Estimates from a network trained on simulations for real and hypothetical materials (not simulated directly).

ML-r2SCAN+rVV10 with HSE06 band edges run on zirconium nitride chloride monolayer contacted by zirconium carbide (100) (remark: this method failed a lab check) finished: n-type Schottky barrier = 0.1 eV
ML-r2SCAN+rVV10 with HSE06 band edges run on monolayer MoSe2 on Ag(100) (remark: this method failed a lab check) finished: n-type Schottky barrier = 0.5 eV
ML-r2SCAN+rVV10 with HSE06 band edges run on hafnium disulfide monolayer contacted by osmium(0001) (remark: this method failed a lab check) finished: n-type Schottky barrier = 0.4 eV
ML-r2SCAN+rVV10 with HSE06 band edges run on monolayer SnSe on NbS2 (remark: this method failed a lab check) finished: n-type Schottky barrier = 1.5 eV
ML-r2SCAN+rVV10 with HSE06 band edges run on monolayer phosphorene on Rh(111) (remark: this method failed a lab check) finished: n-type Schottky barrier = 0.5 eV
ML-r2SCAN+rVV10 with HSE06 band edges run on hafnium diselenide monolayer contacted by tantalum diselenide (remark: this method failed a lab check) finished: n-type Schottky barrier = 0.8 eV
ML-r2SCAN+rVV10 with HSE06 band edges run on platinum diselenide monolayer contacted by cadmium(101̄0) (remark: this method failed a lab check) finished: n-type Schottky barrier = 0.7 eV
ML-r2SCAN+rVV10 with HSE06 band edges run on monolayer Bi2Se3 on Ca2N (remark: this method failed a lab check) finished: n-type Schottky barrier = -0.7 eV